Estimated by a model fitted to DFT

surrogate r2SCAN run on polar orthorhombic HfO2 (space group Pca21), Bi_{i} migration, 5+ charge state finished: migration barrier = 2.64 eV
estimated r2SCAN run on zinc-blende SZn (space group F-43m), Ge_{i} migration, neutral charge state finished: migration barrier = 0.75 eV